A fitted model's guesses for real and hypothetical materials.

With ML-r2SCAN, we obtain for AlZn2Ge2Os (space group I-4m2) an interband ε2 (0.5 eV) of 24.3.
With ML-r2SCAN, we obtain for YB12 (space group Fm-3m) an interband ε2 (0.5 eV) of 7.5.